# Properties predicted by machine learning for known or invented materials

With ML-r²SCAN+rVV10 with HSE06 band edges, we obtain for As₂Te₃ (100) grown on GaS (0001) a valence band offset of As₂Te₃ with respect to GaS of 1.23 eV. Calculations on RuP₂ (010) grown on InGaN₂ (010) [wurtzite (10-10)] with ML-r²SCAN+rVV10 with HSE06 band edges yield a valence band offset of RuP₂ with respect to InGaN₂ of 0.72 eV. Calculations on Y on Ca's site in BaCaGa4O8 in R32 with ML-r²SCAN with HSE06 band edges (remark: further charges may be stable) yield a donor level (+/0) above Ev of 4.87 eV. With ML-HSE06, we obtain for La₂Hf₂O₇ in Fd3̄m, cubic an estimated energy gap of 5.99 eV. With ML-r2SCAN, we obtain for Tc2Rh2Y in P63/mmc a bulk modulus B of 204 GPa. Calculations on a-ZrO₂ with a crystalline MnTc metal gate with ML-r2SCAN (remark: a learned potential made the glass; this method failed a lab check) yield an effective metal work function of 4.14 eV. Calculations on U₃NbC₄(111̄) in P2/c, monoclinic with an ML model of the study of adsorption in HSE06+D4 (starting from r²SCAN's structures) yield a ΔE_H* (HSE06+D4) of -0.62 eV. Calculations on amorphous Sn25Te75 with ML-r²SCAN with HSE06's shift (remark: a learned potential made the glass; this method failed a lab check) yield an estimated Tauc-plot optical bandgap of 0.29 eV. Calculations on the junction between GaAsP (P fraction 0.375) and In₀.₁₂₅Al₀.₈₇₅As₀.₆₂₅P₀.₃₇₅, strained to GaAs₀.₆₂₅P₀.₃₇₅ (001) with ML-HSE06+SOC (remark: this method failed a lab check) yield a valence band offset of GaAs₀.₆₂₅P₀.₃₇₅ with respect to In₀.₁₂₅Al₀.₈₇₅As₀.₆₂₅P₀.₃₇₅ of 0.43 eV. Calculations on InAl₂(202̄3) in P6₃/mmc, hexagonal with ML-r2SCAN yield a work function Φ of 4.04 eV. Calculations on a-Si-Ca-Al-O (cation ratio Si:Ca:Al = 78:13:9) with ML-r²SCAN with HSE06's shift (remark: a learned potential made the glass; this method failed a lab check) yield an estimated Tauc-plot optical bandgap of 6.99 eV. With ML-HSE06, we obtain for BaGaSnH in P3m1, trigonal an estimated energy gap of 0.79 eV. With ML-r2SCAN, we obtain for amorphous Si71La20Ta9 oxide (remark: a learned potential made the glass) a ΔE_form of -3.08 eV/atom. Calculations on SiS₂ (010) grown on CdCN₂ (011̄2) with ML-r²SCAN+rVV10 (remark: this method failed a lab check) yield a work of separation per unit area of 0.27 J/m². With ML-r2SCAN, we obtain for Nb₂PN in P6₁22, hexagonal a plasma frequency of 2.58 eV. With ML-HSE06, we obtain for Sn incorporated on the Bi sublattice in BiAsO₃ in P2₁/c, monoclinic (remark: further charges may be stable) an acceptor ionization energy (0/-) of 1.51 eV.